Within ML-HSE06 with spin–orbit coupling, In0.375Ga0.625As/Zn0.25Cd0.3125Mg0.4375Se on InP(001) (remark: this method failed a lab check) is found to have a VBO (In₀.₃₇₅Ga₀.₆₂₅As relative to Zn₀.₂₅Cd₀.₃₁₂₅Mg₀.₄₃₇₅Se) of 1.26 eV. NaTa0.5Nb0.5O3/LaAl0.75Y0.25O3 on SrZrO3(001) was studied in an ML model of a dielectric-dependent hybrid with spin–orbit coupling (remark: this method failed a lab check), where its VBO (NaTa₀.₅Nb₀.₅O₃ relative to LaAl₀.₇₅Y₀.₂₅O₃) equals 0.23 eV. Within an ML model of a learned potential, amorphous Si64La33Y3 oxynitride with 20% N is found to have a mass density of 4.09 g/cm^3. Phosphorus on the aluminum site in cubic PaAlBa₂O₆ in Fm3̄m, No. 225 was studied in ML-HSE06 (remark: further charges may be stable), where its transition level ε(+/0) measured from the VBM equals 3.91 eV. Within ML-r2SCAN on a learned potential's paths, calcium vacancy migration in monoclinic Ca₅SrSb₄ in C2/m, No. 12 (ion charge: 3, path: the easiest) is found to have a diffusion energy barrier of 0.72 eV. MgSe2 in P-421m was studied in ML-HSE06, where its estimated E_gap equals 2.25 eV. Si0.125Ge0.875/Si0.40625Ge0.59375 on Si0.75Ge0.25(001) was studied in ML-HSE06 with spin–orbit coupling (remark: this method failed a lab check), where its CBO (Si₀.₄₀₆₂₅Ge₀.₅₉₃₇₅ relative to Si₀.₁₂₅Ge₀.₈₇₅) equals -0.12 eV. Within ML-r2SCAN, monoclinic WMoMnS₄ in P2₁/c, No. 14 is found to have a valence-band hole effective mass of 1.24 m_0.